Formula, Symmetry, Functional, Remark, Result
"glassy lanthanum zirconium aluminum oxide (Zr/(La+Zr+Al) = 0.31, Al/(La+Zr+Al) = 0.08)", -, ML-r2SCAN+rVV10, a learned potential made the glass, E-modulus 95 GPa
"glassy aluminum silicon scandium oxide (Si/(Al+Si+Sc) = 0.28, Sc/(Al+Si+Sc) = 0.11)", -, ML-r2SCAN, a learned potential made the glass, estimated gap with tail states 4.33 eV
monolayer gallium telluride in contact with bismuth (01-12), -, ML-r2SCAN+rVV10, -, unrelaxed work of adhesion 0.28 J m⁻²
monoclinic Ba3LaZr2Ti2N8, Pm, ML-r2SCAN+rVV10, -, bulk modulus B0 121 GPa